rhombohedral InBO3(10-11) with a 3C-Ag(111) overlayer | ML-r2SCAN+rVV10 (remark: this method failed a lab check) | work per unit area to separate the interface into two free surfaces 0.9 J m⁻²
CaAl2BiAsO7 (space group P2_1, #4) | ML-DFT (r2SCAN) | high-frequency dielectric constant ε∞ (r2SCAN) 3.7